Machine-learning estimates, not calculations

| Crystal | Theory | Remark | Result |
|---|---|---|---|
| tetragonal Hf2Si(211)/rhombohedral MoS2(0001) interface | estimated r2SCAN+rVV10 | this method failed a lab check: work of separation | interface separation energy 1.17 J m-2 |
| P6222 NbGe2(10-10) on C2/m ZnV2O6(001) | estimated r2SCAN+rVV10 | this method failed a lab check: work of separation | interface separation energy 1.7 J m-2 |
| rhombohedral HgIn(01-12)/monoclinic MoO2(10-1) interface | estimated r2SCAN+rVV10 | - | interface separation energy 0.9 J m-2 |
| Cmcm YGe(111) on P42/mmc PtS(101) | estimated r2SCAN+rVV10 | this method failed a lab check: work of separation | interface separation energy 2.07 J m-2 |
| Ce(111) on a Sc2O3(110) substrate | estimated r2SCAN+rVV10 | this method failed a lab check: a work of adhesion's change between two substrates | work of interfacial separation per unit area 1.58 J m-2 |
| cubic CoAl(110)/tetragonal Mo5Ge3(110) interface | estimated r2SCAN+rVV10 | - | interface separation energy 3.67 J m-2 |
| rhombohedral TlErS2(0001)/orthorhombic BaCu2S2(101) interface | estimated r2SCAN+rVV10 | - | interface separation energy 0.59 J m-2 |
| tetragonal Ti2N(110)/trigonal MgBe2N2(10-11) interface | estimated r2SCAN+rVV10 | this method failed a lab check: work of separation | interface separation energy 1.23 J m-2 |
| cubic NbC(100)/cubic CdF2(110) interface | estimated r2SCAN+rVV10 | this method failed a lab check: work of separation | interface separation energy 1.28 J m-2 |
| Al(001) on a TiN(001) substrate | estimated r2SCAN+rVV10 | this method has passed no lab check, and failed one on pairs that react | work of interfacial separation per unit area 1.35 J m-2 |
| B2 NdCd(100)/L12 ScRh3(100) interface | estimated r2SCAN+rVV10 | - | interface separation energy 4.64 J m-2 |
| orthorhombic GaO2H(100)/rhombohedral NaLuS2(10-14) interface | estimated r2SCAN+rVV10 | - | interface separation energy 0.43 J m-2 |